Estimated by a model fitted to DFT

{"formula": "4H-silicon carbide", "sg": "P6₃mc", "case": "substitutional Sn impurity at the C site next to a substitutional Ti impurity at the Si site (SnC–TiSi)", "xc": "ML-HSE06", "pairing energy for Sn_C²⁺ + Ti_Si⁰ -> (Sn_C–Ti_Si)²⁺ (positive means attraction) [eV]": 0.91}
{"formula": "stannic oxide", "sg": "P4₂/mnm", "case": "vacancy-mediated Ba diffusion on the Sn sublattice, rutile, q = -6", "xc": "ML-estimated HSE06", "migration barrier [eV]": 2.66}
{"formula": "InGaAs₂", "sg": "P4̄m2", "case": "Iᵢ migration, ordered zinc-blende, q = -1", "xc": "estimated r2SCAN", "migration barrier [eV]": 0.72}
{"formula": "wurtzite AlN", "sg": "P63mc", "case": "As on N's site next to C on Al's site", "xc": "ML-HSE06", "pairing energy for As_N⁰ + C_Al³⁻ -> (As_N–C_Al)³⁻ (positive means attraction) [eV]": 2.45}
{"formula": "aluminum arsenide", "case": "Coᵢ migration, q = +1", "xc": "ML-estimated HSE06", "migration barrier [eV]": 0.64}
{"formula": "low quartz (silicon dioxide)", "case": "H interstitial next to the N interstitial (Hᵢ–Nᵢ)", "xc": "estimated HSE06", "remark": "shallow levels aren't counted", "(2+/1+) level relative to the valence band maximum [eV]": 0.59}
{"formula": "A-lanthana", "case": "substitutional C impurity at the O site next to a substitutional Ti impurity at the La site (CO–TiLa)", "xc": "ML-predicted HSE06", "pairing energy for Fermi energy at mid-gap (positive means attraction) [eV]": 1.02}
{"formula": "β-silicon nitride", "case": "substitutional Ca impurity at the Si site next to a substitutional Se impurity at the N site (CaSi–SeN)", "xc": "estimated HSE06", "pairing energy for neutral defects (positive means attraction) [eV]": 5.02}
{"formula": "rutile germania", "case": "substitutional F impurity at the O site next to a substitutional Li impurity at the Ge site (FO–LiGe)", "xc": "ML-HSE06", "pairing energy for Fermi energy at mid-gap (positive means attraction) [eV]": 2.01}
{"formula": "ZnO", "sg": "P63mc", "case": "Ge migration by the vacancy mechanism, wurtzite, on Zn's site, paired with a vacancy of Zn, charge 0", "xc": "estimated r2SCAN", "migration barrier [eV]": 1.89}
{"formula": "HZO", "sg": "Pc", "case": "substitutional K impurity at the Hf site next to a substitutional S impurity at the O site (KHf–SO), long-range-ordered alloy", "xc": "surrogate HSE06", "remark": "shallow levels aren't counted", "(1-/3-) level relative to the valence band maximum [eV]": 2.84}
{"formula": "hafnon (hafnium orthosilicate)", "case": "substitutional Re impurity at the Hf site next to a Si-on-Hf antisite defect (ReHf–SiHf)", "xc": "ML-estimated HSE06", "pairing energy for Re_Hf³⁻ + Si_Hf²⁻ -> (Re_Hf–Si_Hf)⁵⁻ (positive means attraction) [eV]": -0.88}